Properties predicted by machine learning for known or invented materials

When Hf (0001) on a Ca2SiO4 (010) substrate is calculated with ML-r²SCAN+rVV10 with HSE06 band edges (remark: this method failed a lab check), the barrier height ΦBn is 1.20 eV.

We ran ML-r²SCAN+rVV10 with HSE06 band edges on HfRu (110) on a LaCuOSe (100) substrate (remark: this method failed a lab check) and found that its barrier height ΦBn is 1.19 eV.